{"formula": "SrCa2TcH7", "sg": "P1, #1", "xc": "ML-hybrid DFT (HSE06)", "predicted energy band gap [eV]": 2.83}
{"formula": "Al2TaSbO8", "sg": "Cmmm", "case": "(010) surface, from the bulk band edges", "xc": "ML-hybrid DFT (HSE06)", "ionization potential (IP) [eV]": 8.59}
{"formula": "Cs3GeSe3(1-10) slab", "sg": "P1, #1", "xc": "an ML model of the study of adsorption in HSE06 (starting from r²SCAN's structures)", "HSE06 ΔE_ads(H) [eV]": 0.76}
{"formula": "Ga2Nb6Fe11(10-14) slab", "sg": "P-6m2, #187", "xc": "ML-DFT (r2SCAN)", "surface formation energy [J m-2]": 2.57}
{"formula": "MoSSe monolayer (S side down)/RuAl(110) interface", "xc": "ML-r²SCAN+rVV10", "ideal work of separation (unrelaxed) [J m-2]": 1.64}
{"formula": "Y2CoMnO6", "sg": "P21/c", "case": "(10-1) surface", "xc": "ML-r²SCAN+rVV10", "surface formation energy [J m-2]": 1.80}
{"formula": "cubic CsPbBr3(110) covered by orthorhombic TiSi(210), coincidence cell 3", "xc": "ML-r²SCAN+rVV10 with HSE06 band edges", "remark": "this method failed a lab check", "n-SBH [eV]": 0.30}
{"formula": "Sr3LaSn4AsTe11", "sg": "P21", "case": "(001) surface", "xc": "ML-DFT (r2SCAN)", "surface formation energy [J m-2]": 0.27}